amorphous Si49Mg34La17 oxide by ML-DFT-r2SCAN (remark: a learned potential made the glass) → E<sub>form</sub> -3.10 eV atom⁻¹